Surrogate-model predictions

compound  functional  remark  result
B2 HoHg(110)/cubic MgSe2(110) junction  estimated r2SCAN+rVV10  this method failed a lab check: work of separation  separation work 2.53 J/m^2
lead(111)/dititanium nitride (111) (anti-rutile type) stack  estimated r2SCAN+rVV10  this method has passed no lab check, and failed one on pairs that react  ideal work of separation (W_sep) 1.63 J/m^2
cubic TiIr3(111)/hexagonal magnesium(0001) junction  estimated r2SCAN+rVV10  -  separation work 3.19 J/m^2
hexagonal close-packed osmium(0001)/rhombohedral MgB9N(0001) junction  estimated r2SCAN+rVV10  this method failed a lab check: work of separation  separation work 5.09 J/m^2
trigonal AgScSe2(10-14)/tetragonal barium peroxide (001) junction  estimated r2SCAN+rVV10  -  separation work 0.6 J/m^2
rhombohedral PdCoO2(0001)/cubic MgPd(111) junction  estimated r2SCAN+rVV10  -  separation work 3.74 J/m^2
Pm-3n Nb3Au(100) on Immm LiC(011)  estimated r2SCAN+rVV10  this method failed a lab check: work of separation  separation work 1.88 J/m^2
I4/mmm VNi3(112) on R-3m YOF(0001)  estimated r2SCAN+rVV10  this method failed a lab check: work of separation  separation work 0.74 J/m^2